Estimates, from a fitted model

For each compound: ML-estimated band-gap energy [electronvolts]; ML-estimated highest phonon frequency [cm⁻¹]; ML-estimated thermal conductivity [W/(m K)]
Sr₃InB₃Mo₃O₁₅ 1.74, 1249, 2.74
orthorhombic Cs₂Na₅C₂SNO₆ (Pna2₁, no. 33) 3.74, 1725, 0.83
orthorhombic zinc yttrium telluride ZnY₂Te₄ (Pnma, no. 62) 1.03, 204, 1.33
Cs₀.₉₂Rb₀.₀₈PrHgSe₃ 2.40, 217, 0.52
Na2HgP4Se12 (P21/c) 2.05, 473, 0.75
BaDy2Ga2S7 2.86, 397, 0.92
InCuSe₀.₈₄S₁.₁₆ 1.21, 315, 3.84
hafnium indium oxide Hf₀.₈₉In₀.₁₁O₂ 5.59, 771, 3.67
cesium magnesium fluoride (CsMgF₃) 10.45, 460, 2.28
Tl₂CoGe₃S₆ 1.63, 420, 0.68
LiP2 1.90, 543, 3.42
KTmZn0.96Cd0.04Se3 2.52, 236, 1.23
orthorhombic calcium indium sulfide Ca₂In₂S₅ (Pbca, no. 61) 2.80, 379, 1.50
Na4Ag9(SbO3)4 2.44, 616, 0.77
Nd10Te14O 1.11, 211, 0.90
Ga₃Si₉Ag₃Ge₂Se₂₆ 2.16, 514, 0.72
Ho₂ZnGe₄O₁₂ 4.88, 900, 2.93
KGa3Se2O6F6 5.08, 860, 1.76
zinc cadmium telluride Zn₀.₉₈Cd₀.₀₂Te 2.25, 186, 8.2
cubic manganese cadmium sulfide Mn₀.₉₂Cd₀.₀₈S (F4̄3m, no. 216) 2.96, 309, 3.23
hafnium zirconium selenide Hf₂ZrSe₆ 1.05, 241, 3.94
H₈PbC₇BrNO 2.56, 3350, 1.47
YWC₀.₀₈N₂.₉₂ 2.01, 1184, 5.9
lead erbium selenide PbEr₂Se₄ 1.38, 183, 1.06